Machine-learning estimates, not calculations

According to ML-predicted hybrid DFT (HSE06), Pt migration by the interstitial mechanism in ZnSe in F-43m (zinc-blende, charge +1) has a migration barrier of 0.37 eV. At the ML-predicted hybrid DFT (HSE06) level, Mg on Al's site next to Mn on Al's site in α-Al2O3 in R-3c shows an association energy (positive = bound) for n-type limit, E_F = E_c of -0.86 eV. According to ML-predicted hybrid DFT (HSE06), a nearest-neighbor As_S–As_Zn pair in cubic ZnS has an association energy (positive = bound) for E_F = E_v + E_g/2 of 1.22 eV. At the ML-estimated hybrid DFT (HSE06) level, As diffusing interstitially in tetragonal TiSrO3 (5+ charge state) shows a migration barrier of 1.88 eV. At the estimated hybrid DFT (HSE06) level, a nearest-neighbor B_Ge–P_Si pair in zinc-blende Si0.5Ge0.5 in F-43m, cubic (alloy with ordered site occupancy) shows an association energy (positive = bound) for p-type limit, E_F = E_v of 0.23 eV. According to ML-estimated hybrid DFT (HSE06), a nearest-neighbor Cl_O–Hf_Zr pair in m-ZrO2 has an association energy (positive = bound) for neutral pair from neutral constituents of 0.09 eV. At the estimated hybrid DFT (HSE06) level, a nearest-neighbor La_Zr–Mg_Zr pair in ordered Hf0.5Zr0.5O2 in Pc, monoclinic (alloy with ordered site occupancy) (remark: shallow levels aren't counted) shows a transition level ε(0/+1) measured from the VBM of 0.63 eV. According to ML-predicted DFT (r2SCAN), V_Si-mediated N_Si diffusion in Si (2+ charge state) has a migration barrier of 2.76 eV. At the ML-hybrid DFT (HSE06) level, Ta on Hf's site next to Ti on Hf's site in HfO2 in Pca21 (remark: shallow levels aren't counted) shows a transition level ε(-7/-6) measured from the VBM of 6.05 eV. At the surrogate hybrid DFT (HSE06) level, Mn on In's site next to Zr on In's site in bixbyite In2O3 in Ia-3 shows an association energy (positive = bound) for Mn_In• + Zr_In• -> (Mn_In-Zr_In)•• of -0.23 eV. At the ML-estimated hybrid DFT (HSE06) level, a nearest-neighbor Ca_Mo–Ni_Mo pair in 2H-MoS2 in P63/mmc, hexagonal (remark: shallow levels aren't counted) shows a transition level ε(-3/-2) measured from the VBM of 1.21 eV. At the surrogate hybrid DFT (HSE06) level, Hf on B's site next to P on N's site in BN in F-43m shows an association energy (positive = bound) for E_F = E_v + E_g/2 of -0.43 eV.